Ga3Tb2Na2P11O36 in C2/c by ML-r2SCAN meta-GGA → energy difference between the first and second conduction bands 0.52 eV